Calculated results with some random noise added

Crystal; Symmetry; System; Method; Remark; Result
α-quartz SiO2; P3221; interstitial F next to interstitial H; approximate HSE06; F_i can rearrange into a lower defect; complex binding energy (F_i⁰ + H_i⁺ -> (F_i–H_i)⁺, isolated defects minus complex) 0.3 eV
wurtzite GaN; P63mc; complex of gallium-site boron and a nitrogen vacancy (BGa–VN); approximate HSE06; -; complex binding energy (neutral defects, isolated defects minus complex) 0.58 eV
zinc-blende ZnSe; F-43m; complex of zinc-site lithium and hydrogen in an interstitial position (Li_Zn–H_i); approximate HSE06; -; complex binding energy (neutral defects, isolated defects minus complex) 2.7 eV
h-BN; -; complex of boron-site beryllium and boron-site magnesium (BeB–MgB); approximate HSE06; Be_B–Mg_B(0) has rearranged away from the named sites; complex binding energy (neutral defects, isolated defects minus complex) 1.53 eV